Estimates, from a fitted model

Columns: ML-estimated lattice parameter a [Angstrom]; ML-estimated total thermal conductivity [W/(cm K)]
Ba3CaNb1.84Cr0.16O9 (P-3m1): 5.960 0.0237
ZnCS3 (R-3c): 5.907 0.0162
VSn3Se6 (P6_322): 6.73 0.0088
BaYMg2O5 (P4/mmm): 4.928 0.0286
Zn0.95Sr0.05PbF6 (R-3): 5.330 0.0245
Cs0.96Al0.98Si1.04Ga0.014 (P4/nmm): 4.717 0.0290
LiBrO3 (P63): 5.762 0.0147
TlInF6 (R-3): 5.470 0.0273
K2V2PdO7 (P-42_1m): 8.23 0.0197
NaSr3Os2O9 (P6_3/mmc): 6.118 0.0205
TmOs4P12 (Im-3): 7.91 0.063
Li6SiSO8 (I4_1/amd): 7.73 0.0249
KGd0.25Dy0.75S2 (R-3m): 4.142 0.0233
DyGa5Nb (P4/mmm): 4.365 0.300
Ce3Fe29Si4B10 (P4/nmm): 8.97 0.071
SrAg2.55Ge1.45 (I4/mmm): 4.967 0.346
Rb2SBr6 (Fm-3m): 10.52 0.0066
La1.55Y0.45Zr2O7 (Fd-3m): 11.09 0.0158
Ce0.95Nd0.05O1.85 (Fm-3m): 5.583 0.091
RbIrO4 (I4_1/a): 6.52 0.0229
CdGaSbTe (R3m): 4.461 0.0426
Y7Ru (I4/mmm): 8.69 0.0226
Pr3YO (Pm-3m): 4.896 0.150
BaHBr0.5Cl0.5 (P4/nmm): 4.493 0.0126